Surrogate-model predictions

Q: What does surrogate r2SCAN+rVV10 give for the ThN(111) (Fm-3m)/Sb2Te3(0001) (R-3m) interface (remark: this method failed a lab check: work of separation)?
A: The work of separation per unit area is 1.8 J/m^2.

Task: estimate the surrogate r2SCAN+rVV10 result for the Ge(100) (Fd-3m)/CsPbCl3(100) (Pm-3m) interface.
Answer: work of separation per unit area 0.4 J/m^2